trigonal Ba<sub>5</sub>Nb<sub>4</sub>O<sub>15</sub> in P-3m1, #164 by ML-r2SCAN meta-GGA -> DOS effective mass m<sub>d</sub>* of the conduction band 2.1 m₀